Approximate values: calculated results with some random noise added.

In approximate HSE06 hybrid DFT, the energy with respect to the main interfacial site when replacing germanium in the first atomic layer of Si0.75Ge0.25 associated with antimony substituted for germanium or silicon at the interface of Si0.75Ge0.25 grown on Si(110) (at a coverage of 1.19 × 10¹⁴ atoms cm⁻²) (remark: the alloy is an ordered stand-in) is about 0.00 eV.
The value we adopt for the approximate r2SCAN meta-GGA energy of the substitutional solute deep inside the Ge region, relative to the primary interface site of substitutional N on Ge or Si sites at the Ge/Si(001) interface (at a coverage of 1.69 × 10¹⁴ atoms cm⁻²) (remark: another sort of site lies lower) is 0.46 eV.
The approximate r2SCAN meta-GGA value of the energy with respect to the main interfacial site when replacing nitrogen in the first atomic layer of AlN for the AlN/GaN(0001) heterostructure with an interfacial N atom replaced by S (at a coverage of 2.85 × 10¹⁴ atoms cm⁻²) is 0.39 eV.
Property: energy of an interstitial in In0.5Al0.5As away from the interface, relative to the main interface site; system: interstitial Cu at the In0.5Al0.5As/InP(001) interface (at a coverage of 1.43 × 10¹⁴ atoms cm⁻²); approximate r2SCAN meta-GGA value: about 0.0 eV.
In this work, the dopant energy on the As sublattice deep inside GaAs, relative to the primary interface site for As- or P-site Se at the In0.5Ga0.5P-on-GaAs(001) interface (at a coverage of 1.56 × 10¹⁴ atoms cm⁻²) at the approximate HSE06 hybrid DFT level is about 0.15 eV.
If approximate r2SCAN meta-GGA is used for Ga- or In-site Be at the In0.5Ga0.5As-on-InP(001) interface (at a coverage of 1.43 × 10¹⁴ atoms cm⁻²), the resulting dopant energy on the In sublattice deep inside InP, relative to the primary interface site is 0.21 eV.
Here the dopant energy on the As sublattice deep inside In0.5Al0.5As, relative to the primary interface site for the In0.5Al0.5As/In0.5Ga0.5As(001) heterostructure with an interfacial As atom replaced by Bi (at a coverage of 1.44 × 10¹⁴ atoms cm⁻²) is given by approximate r2SCAN meta-GGA as about 0.18 eV.
Within approximate HSE06 hybrid DFT, the dopant energy on the Ga sublattice deep inside GaAs, relative to the primary interface site for Al- or Ga-site Be at the AlAs-on-GaAs(001) interface (at a coverage of 1.56 × 10¹⁴ atoms cm⁻²) comes to about -0.05 eV.
The approximate HSE06 hybrid DFT result for the dopant energy on the Ge sublattice deep inside Si0.25Ge0.75, relative to the primary interface site of substitutional Te on Ge or Si sites at the Ge/Si0.25Ge0.75(001) interface (at a coverage of 1.59 × 10¹⁴ atoms cm⁻²) (remark: the alloy is an ordered stand-in) is 0.03 eV.
With the approximate r2SCAN meta-GGA functional, the ΔE (main interface site → interstitial site in Ge interior) for H as an interstitial at the interface of Ge on Si0.25Ge0.75(001) (1.59×10¹⁴ per cm²) (remark: the alloy is an ordered stand-in) works out to about 0.1 eV.
Based on approximate HSE06 hybrid DFT, the E(As site, 2nd In0.5Al0.5As atomic layer) − E(main interface site) for the In0.5Al0.5As/In0.5Ga0.5As(001) heterostructure with an interfacial As atom replaced by N (at a coverage of 1.44 × 10¹⁴ atoms cm⁻²) is estimated at about -0.06 eV.
For the Si0.5Ge0.5/Ge(001) heterojunction with an interfacial Ge or Si atom replaced by Tl (at a coverage of 1.55 × 10¹⁴ atoms cm⁻²) (remark: the alloy is an ordered stand-in), approximate r2SCAN meta-GGA gives the dopant energy on the Si sublattice deep inside Si0.5Ge0.5, relative to the primary interface site as 0.24 eV.
Applied to Al- or Ga-site Fe at the Al0.5Ga0.5As-on-GaAs(001) interface (at a coverage of 1.56 × 10¹⁴ atoms cm⁻²), approximate r2SCAN meta-GGA gives the energy of the Ga-site substitutional defect in the fourth atomic layer on the GaAs side, relative to the primary interface site as 0.02 eV.
Note on antimony substituted for germanium or silicon at the interface of Si0.75Ge0.25 grown on Si(110) (at a coverage of 1.19 × 10¹⁴ atoms cm⁻²) (remark: the alloy is an ordered stand-in): energy on the substitutional site in the first atomic layer of Si relative to the main interface site with approximate HSE06 hybrid DFT is about 0.03 eV.
This section concerns the Si0.5Ge0.5/Ge(001) heterojunction with an interfacial Ge or Si atom replaced by As (at a coverage of 1.55 × 10¹⁴ atoms cm⁻²) (remark: the alloy is an ordered stand-in), whose dopant energy on the Ge sublattice deep inside Si0.5Ge0.5, relative to the primary interface site in approximate HSE06 hybrid DFT is -0.10 eV.
For a system consisting of the F interstitial at the interface between GaAs and the Ge(001) substrate (at a coverage of 1.55 × 10¹⁴ atoms cm⁻²), the approximate r2SCAN meta-GGA ΔE (main interface site → interstitial site in Ge interior) is 0.5 eV.
